Machine-learning estimates for materials that may not exist (not simulated directly).

[ML-HSE06 + SOC] junction between Al0.125Ga0.875As0.1875Sb0.8125 and InP on InP(001) (remark: this method failed a lab check): conduction band step from the first layer to the second layer = -0.48 eV
[ML-r²SCAN] CrSrO2 (P4/mmm): modulus of rigidity (G) = 75 GPa
[ML-r2SCAN and HSE06] MnZrSe3 (C2/m): optical permittivity ε_opt = 9.4
[ML-r²SCAN] Pd2GdO4 (I4_1/a): plasma energy = 2.60 eV
[ML-r²SCAN] ordered Mg0.5Cd0.5Zr (P4mm): modulus of rigidity (G) = 36.1 GPa
[ML-r²SCAN] Ru2Pd3HfSr3O18 (Aea2): modulus of rigidity (G) = 36.0 GPa
[ML-GGA-PBEsol] AuAgSr4N2 (Amm2): compression modulus = 47.8 GPa
[ML-r²SCAN] AuRh2Ru4Co2 (Cm): modulus of rigidity (G) = 117 GPa
[ML-r²SCAN] Cu3Al2Se6O18 (P2_1/c): ΔE_f = -1.24 eV atom⁻¹
[ML-r²SCAN] ZrSrSiO5 (C2/c), (20-1) facet: surface energy per unit area = 1.16 J/m2
[ML-r²SCAN] BeB4O8H2 (P2_1), (201) facet: surface energy per unit area = 0.74 J/m2
[ML-r²SCAN] Al4Pr4O11 (Pm): compression modulus = 183 GPa